At the ML-r2SCAN+rVV10 level, Cu$_{2}$InSe$_{3}$ [#9] shows an E$_{form}$ of -0.4 eV/atom.
According to ML-r2SCAN+rVV10, FeSe$_{8}$Ta$_{3}$ [#166] has an E$_{form}$ of -0.8 eV/atom.
According to ML-r2SCAN, pyrochlore gadolinium hafnate has an E$_{form}$ of -3.8 eV/atom.
At the ML-r2SCAN+rVV10 level, PbGe2I6 [R-3m] shows an E$_{form}$ of -0.4 eV/atom.
According to ML-r2SCAN, Eu3Pt8Ga3 [C2/m] has an E$_{form}$ of -0.9 eV/atom.
At the ML-r2SCAN level, Ni$_{6}$Zn$_{7}$ [#71] shows an E$_{form}$ of -0.2 eV/atom.
At the ML-r2SCAN level, Ge$_{6}$Ho$_{2}$Ni [#38] shows an E$_{form}$ of -0.5 eV/atom.
At the ML-r2SCAN level, Be$_{9}$Pd$_{2}$Si$_{2}$ [#140] shows an E$_{form}$ of -0.1 eV/atom.
According to ML-r2SCAN+rVV10, TaSn5Cl3F18 [P63/m] has an E$_{form}$ of -2.6 eV/atom.
According to ML-r2SCAN+rVV10, KN$_{2}$Ta [#59] has an E$_{form}$ of -1.1 eV/atom.
At the ML-r2SCAN level, Pd6Ni16Pb7 [Fm-3m] shows an E$_{form}$ of 0.0 eV/atom.
According to ML-r2SCAN, Hf2Al2InGa4Sb3 [R3] has an E$_{form}$ of -0.2 eV/atom.